BaMnRhO6 (P312); ML-r²SCAN shifted to the HSE06 gap; optical birefringence at 589 nm 0.82
Cu4OF6 (P1); ML-r²SCAN shifted to the HSE06 gap; optical birefringence at 589 nm 0.148
Mg2Al2O5 (P2/c); ML-r²SCAN shifted to the HSE06 gap; optical birefringence at 589 nm 0.0159
TlCeIn2Cl6 (Cm); ML-r²SCAN+U shifted to the HSE06 gap; optical birefringence at 589 nm 0.034
TlAl3(BO3)4 (R32); ML-r²SCAN+rVV10 shifted to the HSE06 gap; optical birefringence at 589 nm 0.147
BaScRuO6 (C2); ML-r²SCAN+U shifted to the HSE06 gap; optical birefringence at 589 nm 0.68
Ca24Co5RhO36 (P-3); ML-r²SCAN+U shifted to the HSE06 gap; optical birefringence at 589 nm 0.098
RbU2O4(PO4) (C2/c); ML-r²SCAN shifted to the HSE06 gap; optical birefringence at 589 nm 0.105
ordered KBr0.75I0.25 (Cmmm); ML-r²SCAN+rVV10 shifted to the HSE06 gap; optical birefringence at 589 nm 0.0010
Sr2AsH (P4/nmm); ML-r²SCAN+rVV10 shifted to the HSE06 gap; optical birefringence at 589 nm 0.060
Sn2Ge4TeSe3S2 (P1); ML-r²SCAN+rVV10 shifted to the HSE06 gap; optical birefringence at 589 nm 0.95
NaZnTaO4 (R3); ML-r²SCAN shifted to the HSE06 gap; optical birefringence at 589 nm 0.0193
Sr4Ge2ClF17 (Cmc2_1); ML-r²SCAN shifted to the HSE06 gap; optical birefringence at 589 nm 0.050
AlITe3 (P-31m); ML-r²SCAN+rVV10 shifted to the HSE06 gap; optical birefringence at 589 nm 1.50
Li5TcN4 (Immm); ML-r²SCAN shifted to the HSE06 gap; optical birefringence at 589 nm 0.251
TlSrPSe4 (P2_1/m); ML-r²SCAN+rVV10 shifted to the HSE06 gap; optical birefringence at 589 nm 0.132